Estimated by a model fitted to DFT

With ML-estimated r²SCAN+rVV10, we obtain for Im3̄m Mo(110)/Pmn2₁ Ag₃AsS₄(010) (remark: this method failed a lab check: work of separation) a work of separation of 2.7 J/m². With ML-estimated r²SCAN+rVV10, we obtain for I4/mmm Gd₂BiO₂(103)/Fm3̄m CaF₂(110) (remark: this method failed a lab check: work of separation) a work of separation of 0.9 J/m². Calculations on Pa3̄ PtP₂(100)/R3̄m CuGaO₂(011̄2) with ML-estimated r²SCAN+rVV10 yield a work of separation of 1.1 J/m². Calculations on Cmcm CaPtO₃(010)/F4̄3m CdSe(110) with ML-estimated r²SCAN+rVV10 yield a work of separation of 1.3 J/m². With ML-estimated r²SCAN+rVV10, we obtain for F4̄3m TiPtGe(110)/P4₂/nmc ZrO₂(100) a work of separation of 2 J/m². Calculations on I4/mmm NbPd₃(112)/P4₂/mnm MoO₂(100) with ML-estimated r²SCAN+rVV10 yield a work of separation of 2.3 J/m². With ML-estimated r²SCAN+rVV10, we obtain for the MgSiN₂(100)–Be(0001) interface (remark: this method failed its lab check) a work of separation of 1.7 J/m². With ML-estimated r²SCAN+rVV10, we obtain for Pbcn Mo₂C(010)/P3̄1m Ta₂N(101̄0) a work of separation of 6.8 J/m². With ML-estimated r²SCAN+rVV10, we obtain for P2₁/c MoO₂(010)/Cmc2₁ Ca₃Ti₂O₇(110) (remark: this method failed a lab check: work of separation) a work of separation of 0.9 J/m². With ML-estimated r²SCAN+rVV10, we obtain for Fm3̄m ScB₁₂(100)/P1̄ HfZrO₄(001) [baddeleyite (001)] (remark: this method failed a lab check: work of separation) a work of separation of 2.6 J/m². Calculations on P4/mbm Hf3Si2(110) on I-43d Sc4C3(110) with ML-estimated r²SCAN+rVV10 (remark: this method failed a lab check: work of separation) yield a work of separation of 3.5 J/m². With ML-estimated r²SCAN+rVV10, we obtain for Pmmn Cu₃Al(100)/P2₁/m ZrS₃(001) (remark: this method failed a lab check: work of separation) a work of separation of 0.8 J/m². With ML-estimated r²SCAN+rVV10, we obtain for Pca2₁ ZrO₂(210)/R3̄c InF₃(011̄2) a work of separation of 1.5 J/m². With ML-estimated r²SCAN+rVV10, we obtain for Pm3̄m TbHg(110)/Pnma FeB(110) a work of separation of 3 J/m². With ML-estimated r²SCAN+rVV10, we obtain for Cmcm V₂B₃(010)/P2₁3 RuGe(100) (remark: this method failed a lab check: work of separation) a work of separation of 4.1 J/m². With ML-estimated r²SCAN+rVV10, we obtain for Pm-3n Mo3Ga(110) on C2/m Pt3Si(11-1) a work of separation of 4.7 J/m². Calculations on P6/mmm VB2(10-12) on Fm-3m VH2(111) with ML-estimated r²SCAN+rVV10 yield a work of separation of 3.2 J/m². With ML-estimated r²SCAN+rVV10, we obtain for P63/mmc V2AlC(10-10) on P42/mnm MgH2(100) (remark: this method failed a lab check: work of separation) a work of separation of 1.4 J/m². Calculations on P6/mmm YCu₅(112̄1)/P6₃/mmc Re(101̄1) with ML-estimated r²SCAN+rVV10 yield a work of separation of 3.9 J/m². Calculations on P6₂22 TaGe₂(0001)/R3̄c CaCO₃(0001) with ML-estimated r²SCAN+rVV10 (remark: this method failed a lab check: work of separation) yield a work of separation of 0.9 J/m². With ML-estimated r²SCAN+rVV10, we obtain for P4₂/mnm MoO₂(100)/I4/mmm Rb₂HgO₂(101) (remark: this method failed a lab check: work of separation) a work of separation of 0.4 J/m². Calculations on Fm3̄m LiI(100)/Pnnm InS(100) with ML-estimated r²SCAN+rVV10 yield a work of separation of 0.2 J/m². With ML-estimated r²SCAN+rVV10, we obtain for the VN(110)–Ta(110) interface (remark: this method has passed no lab check, and failed one on pairs that react) a work of separation of 4.7 J/m². With ML-estimated r²SCAN+rVV10, we obtain for Fm3̄m CaF₂(111)/R3̄m Sb₂Te₃(0001) a work of separation of 0.2 J/m². Calculations on I4/mmm SrGa₄(112)/Pm3̄m PbTiO₃(100) with ML-estimated r²SCAN+rVV10 (remark: this method failed a lab check: work of separation) yield a work of separation of 1 J/m². Calculations on Ama2 Sr₂SnS₄(100)/Fm3̄m HfO₂(110) with ML-estimated r²SCAN+rVV10 yield a work of separation of 0.9 J/m². Calculations on Pm3̄n Mo₃Si(100)/Pm3̄m CuAu₃(100) with ML-estimated r²SCAN+rVV10 yield a work of separation of 3.7 J/m². With ML-estimated r²SCAN+rVV10, we obtain for Fm3̄m Au(111)/R3̄c Ga₂O₃(0001) (remark: this method failed a lab check: work of separation) a work of separation of 0.9 J/m². Calculations on Pm3̄m VRh₃(100)/I4̄2d ZnGeP₂(100) with ML-estimated r²SCAN+rVV10 (remark: this method failed a lab check: work of separation) yield a work of separation of 3.2 J/m². With ML-estimated r²SCAN+rVV10, we obtain for P6₄22 TaSi₂(101̄0)/P4/nmm SrTiN₂(001) (remark: this method failed a lab check: work of separation) a work of separation of 2 J/m². Calculations on I4/mcm W5Si3(110) on Pm-3m ZrRh3(110) with ML-estimated r²SCAN+rVV10 yield a work of separation of 5 J/m². With ML-estimated r²SCAN+rVV10, we obtain for Cmcm ZrSi₂(010)/Pnma Cr₃C₂(100) a work of separation of 4.3 J/m².